| crystal | space group | functional | minimum Drude plasma frequency over polarization directions [eV] |
|---|---|---|---|
| VTa11 | Immm, no. 71 | ML-r2SCAN | 5.41 |
| Ca2Pt2Zn15 | R-3m | ML-r2SCAN | 4.03 |
| BaTe5 | Cmmm | ML-r2SCAN+rVV10 | 2.34 |
| Ag6Zn | C2/m | ML-r2SCAN | 8.41 |
| La4Pd5Au2 | P2/m | ML-r2SCAN | 2.69 |
| MoBi2S | C2/m | ML-r2SCAN+rVV10 | 0.94 |
| Ca8TiAg4Ir3Au4 | C2/m, no. 12 | ML-r2SCAN | 2.20 |
| Sr3AlTl21Ga5Pt6 | Pc | ML-r2SCAN | 2.00 |